Within ML-r2SCAN+rVV10, cubic ZrO2 (110) on monoclinic MgV2O6 (001) (remark: this method failed a lab check) is found to have a work of separation (WoS) of 1.57 J/m2.

Within ML-r2SCAN+rVV10, P41212 SiO2(101) on Pnma Cr3C(001) (remark: this method failed a lab check) is found to have a work of separation (WoS) of 3.28 J/m2.